formula & space group & system & functional & remark & (0/-) defect level above the top of the valence band [eV] \\
\hline
ZnIn$_4$Cu$_2$Sb$_3$S$_{13}$ & P2$_1$/c & Ga replacing S & ML-r2SCAN with HSE06 band edges & further charges may be stable & 0.92 \\